F-43m ZnS(110) on Cmc21 Bi2SiO5(110)
functional: ML-r2SCAN+rVV10 with HSE06 band edges
valence band step from the substrate to the film: 1.10 eV

MoTe2 (0001) (P63/mmc) covered by InOF (101) (Fddd)
functional: ML-r2SCAN+rVV10 with HSE06 band edges
valence band step from the substrate to the film: -2.67 eV

Ba3In2O6 (001) (I4/mmm) covered by BaSnF6 (10-10) (R-3)
functional: ML-r2SCAN+rVV10 with HSE06 band edges
valence band step from the substrate to the film: -5.06 eV

WS2 (0001) (P63/mmc) covered by In2O3 (100) (Ia-3)
functional: ML-r2SCAN+rVV10 with HSE06 band edges
valence band step from the substrate to the film: -1.73 eV

BaWO4 (001) (I41/a) covered by LiF (100) (Fm-3m)
functional: ML-r2SCAN+rVV10 with HSE06 band edges
valence band step from the substrate to the film: -1.46 eV

BiNbO4 (010) (Pnna) covered by Zn2SnO4 (101) (Imma) [spinel (111)]
functional: ML-r2SCAN+rVV10 with HSE06 band edges
valence band step from the substrate to the film: 0.21 eV

LaYO3 (100) (Pnma) covered by InN (11-20) (P63mc)
functional: ML-r2SCAN+rVV10 with HSE06 band edges
valence band step from the substrate to the film: 1.48 eV

Fd-3m Co3O4(110) on P21/m In6S7(001)
functional: ML-r2SCAN+rVV10 with HSE06 band edges
valence band step from the substrate to the film: -1.53 eV

BiGaO3 (100) (Pcca) covered by ScAlN2 (010) (Pmc21) [wurtzite (10-10)], coincidence cell 2
functional: ML-r2SCAN+rVV10 with HSE06 band edges
valence band step from the substrate to the film: 0.74 eV

Fm-3m NiO(100) on I41/a BaWO4(101)
functional: ML-r2SCAN+rVV10 with HSE06 band edges
valence band step from the substrate to the film: 2.01 eV

P-43m Cu3NbS4(100) on R-3m KNdTe2(0001), fit 3
functional: ML-r2SCAN+rVV10 with HSE06 band edges
remark: 4f levels left out
valence band step from the substrate to the film: -1.44 eV

R-3m RbTbSe2(10-14) on Ibam SiS2(100)
functional: ML-r2SCAN+rVV10 with HSE06 band edges
remark: 4f levels left out
valence band step from the substrate to the film: 2.24 eV

MnO2 (100) (P42/mnm) covered by NdSF (001) (P4/nmm)
functional: ML-r2SCAN+rVV10 with HSE06 band edges
remark: 4f levels left out
valence band step from the substrate to the film: 0.68 eV

GaN (11-20) (P63mc) covered by PdS2 (001) (Pbca)
functional: ML-r2SCAN+rVV10 with HSE06 band edges
valence band step from the substrate to the film: 1.00 eV

Pnma GeSe(100) on P-4m2 InGaP2(112) [zincblende (110)]
functional: ML-r2SCAN+rVV10 with HSE06 band edges
valence band step from the substrate to the film: 0.26 eV

Cu2ZnSnS4 (100) (I-4) covered by RbPrSe2 (0001) (R-3m)
functional: ML-r2SCAN+rVV10 with HSE06 band edges
remark: 4f levels left out
valence band step from the substrate to the film: 1.05 eV

ScNbO4 (110) (P2/c) covered by MoTe2 (0001) (P63/mmc)
functional: ML-r2SCAN+rVV10 with HSE06 band edges
valence band step from the substrate to the film: 2.84 eV

Ca4Sb2O (001) (I4/mmm) covered by SrZn2As2 (0001) (P-3m1)
functional: ML-r2SCAN+rVV10 with HSE06 band edges
valence band step from the substrate to the film: 0.09 eV

FeP2 (010) (Pnnm) covered by GeSe (001) (Pnma)
functional: ML-r2SCAN+rVV10 with HSE06 band edges
valence band step from the substrate to the film: 0.69 eV

SnS2 (0001) (P-3m1) covered by MgAl2C2 (10-11) (P-3m1)
functional: ML-r2SCAN+rVV10 with HSE06 band edges
valence band step from the substrate to the film: 1.80 eV

I4/mmm BaO2(110) on R-3c In5Cl9(01-12)
functional: ML-r2SCAN+rVV10 with HSE06 band edges
valence band step from the substrate to the film: 1.88 eV

I4/mmm Ba2ZrO4(001) on Pa-3 FeS2(100)
functional: ML-r2SCAN+rVV10 with HSE06 band edges
valence band step from the substrate to the film: 0.83 eV

R-3c Ga2O3(0001) on R-3m SrUO4(01-12)
functional: ML-r2SCAN+rVV10 with HSE06 band edges
valence band step from the substrate to the film: -0.10 eV

Mg2Si (110) (Fm-3m) covered by Cs2TeBr6 (100) (Fm-3m)
functional: ML-r2SCAN+rVV10 with HSE06 band edges
valence band step from the substrate to the film: -1.88 eV